GaNdBaO4 in P212121, No. 19, oxygen-site chlorine, under the most favorable growth conditions for the defect | ML-r²SCAN with HSE06 band edges (remark: further charges may be stable) | defect formation energy with EF halfway between the VBM and CBM: 1.60 eV
Ta3Sr6As18O40 in Pmc21, No. 26, (010) surface | ML-DFT-r2SCAN | vacuum work function: 3.93 eV
La2EuH8 in Immm, (010) surface | ML-DFT-PBEsol | vacuum work function: 2.54 eV
ordered Ba0.5Sr0.5Zr2 in Imm2, No. 44, (011) surface | ML-RPBE | E_ads(N) from RPBE: -2.39 eV